Within ML-r2SCAN, a neutral Pd monovacancy in Ir2PdTc5 in #38 (palladium chemical potential at its upper limit) is found to have a defect formation energy of 2.39 eV.